Formula, Symmetry, System, Method, Result
V-Pt compound VPt2, Immm, (110) face, ML-r2SCAN, DFT-r2SCAN adsorption energy of atomic hydrogen -0.57 eV
Ba4SrAs4, Cmce, (100) surface, ML-RPBE, ΔE_H (RPBE) 0.03 eV
Cu-Pd-In compound CuPd2In6, P-3m1, (01-11) face, an ML model of the study of adsorption in HSE06+D4 (starting from r²SCAN's structures), ΔE_ads(CO) at the HSE06-D4 level -0.82 eV
HfTaB4 (hafnium tantalum boride), P6/mmm, (10-12) face, "ML-BEEF-vdW, on RPBE's structures", E_ads(H) from BEEF-vdW -0.59 eV
Mg-In-Pd-Rh compound Mg6In8Pd7Rh8, Fmm2, (110) face, ML-RPBE, ΔE_O (RPBE) 0.22 eV
Y-Co-Zn compound Y4CoZn3, P4/mmm, (001) face, an ML model of the study of adsorption in HSE06 (starting from r²SCAN's structures), E_ads(F) from HSE06 -2.62 eV
LuTi2Ga4, I4/mmm, (103) surface, ML-RPBE, ΔE_H (RPBE) -0.47 eV
Ca-Mg-Cu compound Ca3MgCu3, I4/m, (101) face, ML-RPBE, E_ads of CH3 (RPBE) 0.38 eV